At the ML-r²SCAN+rVV10 level, a La3ZnAlS7(10-10) slab (space group P63, hexagonal) shows an ionization potential of 5.82 eV.
At the ML-DD-r²SCANH with spin-orbit coupling level, Sb5(PO4)6 (space group P1, triclinic) shows an estimated band-gap energy of 3.24 eV.
According to ML-r²SCAN+rVV10, a P42/mnm tantalum dioxide (110)/P63/mmc thulium(0001) stack (remark: this method failed a lab check) has an ideal work of separation of 3.09 J/m2.
At the ML-r²SCAN+rVV10 level, the anatase-type titanium dioxide (001)–barium(110) interface (remark: this method failed a lab check) shows an ideal work of separation of 1.94 J/m2.
According to ML-r2SCAN, the YPt3–aluminum nitride (0001) interface has an interfacial energy of 1.60 J/m2.
At the ML-r²SCAN+rVV10 level, amorphous 71ZnO-19GeO2-10WO3 (mol%) (remark: a learned potential made the glass) shows a density (d) of 5.60 g/cm3.
At the ML-r2SCAN level, a Ti8CrBi2(015) slab (space group Immm, orthorhombic) shows a work function Φ of 3.69 eV.
According to ML-r2SCAN, amorphous hafnium oxide covered by Zn3W, with 7 O/nm² at the interface (remark: a learned potential made the glass; this method failed a lab check) has a WF_eff of 4.45 eV.
According to ML-HSE06, RbSrBO3 (space group P1, triclinic) has an estimated band-gap energy of 4.99 eV.
According to ML-HSE06, the (0001) surface of Bi2SnSe4 (space group R-3m) (from the bulk band edges) has an ionization potential of 5.66 eV.
According to ML-r2SCAN, amorphous 30.7Al2O3-58.8SiO2-10.5TiO2 (mol%) (remark: a learned potential made the glass) has an estimated band gap including tail states of 3.19 eV.
At the ML-r²SCAN+rVV10 with HSE06 band edges level, R-3m KLaO2(0001) covered by Fm-3m calcium oxide (100), coincidence cell 4 shows a hole barrier from CaO into KLaO2 of -2.49 eV.